compound	space group	case	functional	remark	result
Cs3Ga2BTe2S4	Pnc2	-	ML-r2SCAN+rVV10	-	predicted energy band gap 2.21 eV
Fe6Ag2HgOs8Au16	C2/m	-	ML-r2SCAN meta-GGA	-	predicted energy band gap 0.00 eV
Si(110) deposited on Sb2Te(0001)	-	-	ML-r2SCAN+rVV10	this method failed a lab check	ideal work of separation (W_sep) 1.01 J/m²
glassy 54.9ZnO·20.7WO3·20.7GeO2·3.6In2O3	-	-	ML-r2SCAN+rVV10	a learned potential made the glass	density 5.76 g/cm3
amorphous Ta55Si26Mg19 oxynitride with 40% N	-	-	an ML model of a learned potential	-	density 6.04 g/cm3
HfPt3	Cm	Pt migration by the vacancy mechanism, path: the easiest	ML-r2SCAN on a learned potential's paths	-	migration energy 1.60 eV
TiNb2V2CuO12	Cm	-	ML-r2SCAN meta-GGA	-	mh 9.5 m₀
Ba2MnMoO6(100) slab	Fm-3m	-	ML-r2SCAN+U	-	surface formation energy 1.10 J/m²